Compound, Space group, Method, Reflectance (633 nm) [%]
Ba3Rh2As3, "Cmcm, orthorhombic", ML-r2SCAN, 41
Ti2Ir3Zn, "I4mm, tetragonal", ML-r2SCAN, 53
La2Ni4InAl, P-3m1, ML-r2SCAN, 54
YPt5P, P4/mmm, ML-r2SCAN, 57